ML-r2SCAN meta-GGA predicts that Sr3Ge4 [Immm] has a universal anisotropy of 0.26.

ML-r2SCAN+rVV10 predicts that the Al(111)–ZrO2(111) (baddeleyite structure) interface (remark: this method failed a lab check) has a contact angle of 90 deg.

ML-r2SCAN meta-GGA predicts that Cr2Ga3Al [P-4m2] (remark: probably metallic, and in good metals electrons carry most of the heat) has a minimum lattice contribution to the thermal conductivity of 1.0 W/(m·K).

ML-r2SCAN+rVV10 gives Cu(111) on TiSi2(111) (C49 structure) (remark: this method failed a lab check) a contact angle of 62 deg.

ML-r2SCAN+rVV10 and r2SCAN predicts that BeAsS3 [R-3] has a mean energy of the longitudinal polar phonons of 50 meV.

ML-r2SCAN+U gives AgMgFeF6 [P-31c] a F_vib(200 K) of 34 meV/atom.

ML-r2SCAN+rVV10 and r2SCAN gives CsTbSe2 [R-3m] a total IR intensity of 798 km/mol.

ML-r2SCAN+rVV10 gives ordered Al0.6Ga0.4Sb0.4P0.6 [Pnn2] (at 300 K) a coherences' conductivity κC as a percentage of total lattice thermal conductivity of 0.

ML-r2SCAN meta-GGA predicts that Hg4NiSe5 [I-4] has an average volume per atom of 27 Å3/atom.

ML-r2SCAN meta-GGA gives Mg12Ga6GePt6 [Cm] an ε1 at 633 nm of -5.

ML-r2SCAN with HSE06 band edges predicts that the Sc5Si3/InP(100) interface (remark: this method failed a lab check) has a barrier height ΦBp of 1.2 eV.

ML-r2SCAN meta-GGA gives Sc6MoRh [I4/mmm] a bare conduction-electron plasma energy Ep of 2.3 eV.

ML-r2SCAN meta-GGA predicts that Al4Si3O12 [Cmcm] has a predicted smallest valence-to-conduction band separation at the same k-point of 5.7 eV.

ML-r2SCAN meta-GGA gives Hf2Al3SnRh9W5 [Pm] an elastic tensor component C11 of 402 GPa.

ML-r2SCAN meta-GGA predicts that Na3RaP2 [C2/m] has a bandgap (r2SCAN, SOC not included) of 0.8 eV.

ML-r2SCAN+rVV10 gives SiO2(100) [P41212] on tetragonal CdZnTe2(100) [zincblende (110)], lattice match 2 a shortest interfacial contact distance of 1.9 Å.